Estimates from a network trained on simulations for materials that may not exist (not first-principles results):

We ran ML-r2SCAN meta-GGA on SrCu2 (space group Fd-3m) and found that its reflectivity at 450 nm is 51.4 %.